The ML-estimated Debye temperature characteristic of GePd5Sn (space group P4/mmm) is 357 kelvins.

The ML-estimated C_44 characteristic of RuSi0.2Ge0.8 is 95 gigapascals.